Calculated results with some random noise added

GaN (gallium(III) nitride), Sn-H pair (Sn_Ga–H_i); approximate HSE06; complex binding energy (neutral pair from neutral constituents, positive means attraction) 1.7 eV
hafnon (hafnium orthosilicate), Al-Ti pair (Al_Si–Ti_Hf); approximate HSE06; complex binding energy ((Al_Si–Ti_Hf)[2+] from Al_Si[+] + Ti_Hf[+], positive means attraction) 0.37 eV
alpha-quartz SiO2 (P3221), C on Si's site next to interstitial Cu; approximate HSE06 (remark: C_Si–Cu_i can rearrange into a lower defect); complex binding energy (neutral pair from neutral constituents, positive means attraction) 1.91 eV
monoclinic HfO2 (P21/c), La on Hf's site next to interstitial Cu; approximate HSE06 (remark: the host may rearrange around La_Hf(+2)); complex binding energy (Fermi level at the host's own trapped hole's level, positive means attraction) -0.08 eV
diamond-cubic Ge (Fd-3m), S on Ge's site next to Si on Ge's site; approximate HSE06; complex binding energy ((S_Ge–Si_Ge)[0] from S_Ge[0] + Si_Ge[0], positive means attraction) -0.18 eV
monoclinic gallium(III) oxide, C-Si pair (C_O–Si_Ga); approximate HSE06; complex binding energy ((C_O–Si_Ga)[−] from C_O[2−] + Si_Ga[+], positive means attraction) 0.87 eV
ZnO (zinc(II) oxide), In-S pair (In_Zn–S_O); approximate HSE06; complex binding energy ((In_Zn–S_O)[+] from In_Zn[+] + S_O[0], positive means attraction) -0.54 eV
β-Si3N4 (P63/m), Mg on Si's site next to O on N's site; approximate HSE06 (remark: the host may rearrange around Mg_Si–O_N(-3); the host may rearrange around O_N(-1)); complex binding energy ((Mg_Si–O_N)[3−] from Mg_Si[2−] + O_N[−], positive means attraction) -0.24 eV
monoclinic ZrO2 (P21/c), Mg on Zr's site next to Nb on Zr's site; approximate HSE06; complex binding energy (Fermi level at the conduction band minimum, positive means attraction) -0.18 eV
hexagonal lanthana, Ge-Ge pair (Ge_La–Ge_La); approximate HSE06 (remark: the host may rearrange around Ge_La–Ge_La(+3)); complex binding energy ((Ge_La–Ge_La)[3+] from Ge_La[+] + Ge_La[+] + h⁺, positive means attraction) 0.53 eV
InGaZnO4 (P2/m), Al on Ga's site next to Si on Ga's site, an ordered alloy; approximate HSE06; complex binding energy ((Al_Ga–Si_Ga)[+] from Al_Ga[0] + Si_Ga[+], positive means attraction) 0.04 eV
α-Al2O3 (R-3c), Ca on Al's site next to interstitial H; approximate HSE06; complex binding energy (Fermi level in the middle of the gap, positive means attraction) 1.04 eV
4H-silicon carbide, S-vacancy pair (S_C–V_C); approximate HSE06; complex binding energy ((S_C–V_C)[2+] from S_C[2+] + V_C[0], positive means attraction) 1.12 eV
tetragonal STO, H-H pair (H_i–H_i); approximate HSE06 (remark: sensitive to the host's soft mode; the perfect host can distort, which the reference lacks); complex binding energy (neutral pair from neutral constituents, positive means attraction) -0.23 eV
sinoite (disilicon dinitride oxide), B-H pair (B_Si–H_i); approximate HSE06; complex binding energy (neutral pair from neutral constituents, positive means attraction) 4.5 eV
zinc-blende GaAs (F-43m), O on As's site next to Sn on Ga's site; approximate HSE06 (remark: the host may rearrange around O_As(-1)); complex binding energy ((O_As–Sn_Ga)[0] from O_As[−] + Sn_Ga[+], positive means attraction) 1.14 eV